Approximate values: calculated results with some random noise added.

Checked the approximate r2SCAN+rVV10 with HSE06 band edges Ec(top layer) - Ec(bottom layer) for a bilayer with tungsten sulfoselenide on top of MoSSe and got about 0.05 eV.
Turning to a bilayer with boron nitride on top of tellurium dioxide, the approximate r2SCAN+rVV10 with HSE06 band edges Ec(top layer) - Ec(bottom layer) amounts to 2.1 eV.
In this work, the Ec(top layer) - Ec(bottom layer) for a bilayer with W₀.₅Mo₀.₅Te₂ on top of bismuth telluroiodide (remark: unreliable, as it has next to no gap) at the approximate r2SCAN+rVV10 with HSE06 band edges level is 1.6 eV.
Based on approximate r2SCAN+rVV10 with HSE06 band edges, the Ec(top layer) - Ec(bottom layer) for a bilayer with zirconium triselenide on top of In2Se3-tet is estimated at about -0.5 eV.
Checked the approximate r2SCAN+rVV10 with HSE06 band edges Ec(top layer) - Ec(bottom layer) for PtSSe on WSi2N4 and got -0.63 eV.
For a bilayer with PtSSe on top of W₀.₇₅Mo₀.₂₅Se₂, the Ec(top layer) - Ec(bottom layer) at the approximate r2SCAN+rVV10 with HSE06 band edges level of theory is -0.4 eV.
For the Ec(top layer) - Ec(bottom layer) for a bilayer with tungsten diselenide on top of hafnium nitride chloride, the approximate r2SCAN+rVV10 with HSE06 band edges value is 0.3 eV.
Going by approximate r2SCAN+rVV10 with HSE06 band edges, the Ec(top layer) - Ec(bottom layer) for a bilayer with bismuth triiodide on top of lead iodide should be -0.22 eV.
The approximate r2SCAN+rVV10 with HSE06 band edges number for the Ec(top layer) - Ec(bottom layer) of a bilayer with WTeSe on top of platinum ditelluride is about 0.50 eV.
Q: What is the approximate r2SCAN+rVV10 with HSE06 band edges Ec(top layer) - Ec(bottom layer) for a bilayer with tungsten disulfide on top of W₀.₅Mo₀.₅Se₂? A: about -0.04 eV.
The approximate r2SCAN+rVV10 with HSE06 band edges result for the Ec(top layer) - Ec(bottom layer) of a bilayer with MoTeSe on top of PtTeSe is about 0.67 eV.
For reference, the approximate r2SCAN+rVV10 with HSE06 band edges Ec(top layer) - Ec(bottom layer) for SnS2 on GeH (remark: unreliable, as it has next to no gap) is about -1.4 eV.
The value we adopt for the approximate r2SCAN+rVV10 with HSE06 band edges Ec(top layer) - Ec(bottom layer) of PtTe2 on GaS is -0.49 eV.
Approximate r2SCAN+rVV10 with HSE06 band edges Ec(top layer) - Ec(bottom layer) for a bilayer with MoSSe on top of W₀.₇₅Mo₀.₂₅Te₂: about -0.49 eV.
